At the ML-r²SCAN+rVV10 level, CsMgPO4·6H2O (space group P63mc) shows a heat of formation of -1.55 eV atom⁻¹.
At the ML-DFT (r2SCAN) level, a dilute Sc solute in alpha-Al shows a solution energy referenced to the solute's elemental chemical potential of -1.22 eV.
At the ML-DFT (r2SCAN) level, a neutral P vacancy in TiNbP (space group Pnma) (P-rich) shows a formation energy of 4.63 eV.
According to ML-r²SCAN+rVV10 with HSE06 band edges, Ibam Ba2ZnSb2(010) on P-43m Cu3NbS4(110) has a VBM of Ba2ZnSb2 relative to Cu3NbS4 of 1.74 eV.
According to ML-DFT (r2SCAN), the (331) surface of CaWRu2 (space group Fm-3m) has a surface energy σ of 1.57 J m⁻².
According to ML-DFT (r2SCAN), amorphous Si68Ti18Mg14 oxynitride with 6% N (remark: a learned potential made the glass) has a ΔE_form of -2.81 eV atom⁻¹.
According to ML-DFT (r2SCAN), the (041) surface of Ag3Au2P3 (space group Cmcm) has a surface energy σ of 0.51 J m⁻².
At the ML-r²SCAN+rVV10 level, the (100) surface of LiGaSnO4 (space group I-4) shows a surface energy σ of 1.25 J m⁻².